Estimated by a model fitted to DFT

formula & functional & remark & work of separation [J/m2] \\
\hline
HoS(100) (Fm-3m)/BiOI(001) (P4/nmm) stack & ML-predicted r2SCAN+rVV10 & this method failed a lab check: work of separation & 0.9 \\